Output of a DFT surrogate for real and hypothetical materials.

When triclinic YIn5(BO3)6 in #2 is calculated with ML-r2SCAN (remark: without LO-TO splitting), the top optical phonon is 1336 cm-1.
When triclinic Ba5Sc8Se10S7 in #2 is calculated with ML-r²SCAN+rVV10 (remark: without LO-TO splitting), the top optical phonon is 357 cm-1.
We ran ML-r2SCAN on MnPdSn in F-43m (remark: without LO-TO splitting) and found that its top optical phonon is 183 cm-1.
We ran ML-r²SCAN+U on orthorhombic CaMnGeO4 in #62 (remark: without LO-TO splitting) and found that its top optical phonon is 778 cm-1.
We ran ML-HSE06 on monoclinic Ni3Mo2O9 in #15 (remark: without LO-TO splitting) and found that its top optical phonon is 980 cm-1.
When orthorhombic Sr2SiN2 in #64 is calculated with ML-r2SCAN (remark: without LO-TO splitting), the top optical phonon is 843 cm-1.
When monoclinic SrCaMnGeO6 in #7 is calculated with ML-r2SCAN (remark: without LO-TO splitting), the top optical phonon is 774 cm-1.
When SrPbSe2O6 in P21 is calculated with ML-r2SCAN (remark: without LO-TO splitting), the top optical phonon is 822 cm-1.
When hexagonal Ba4Ni2S3O3 in #174 is calculated with ML-r2SCAN (remark: without LO-TO splitting), the top optical phonon is 521 cm-1.
We ran ML-r2SCAN on tetragonal Al2Te3 in #122 (remark: without LO-TO splitting) and found that its top optical phonon is 358 cm-1.
We ran ML-r2SCAN on LiAlS2O8 in Pmmn (remark: without LO-TO splitting) and found that its top optical phonon is 1306 cm-1.
When triclinic Lu3Ho2Co3O12 in #2 is calculated with ML-r2SCAN (remark: without LO-TO splitting), the top optical phonon is 678 cm-1.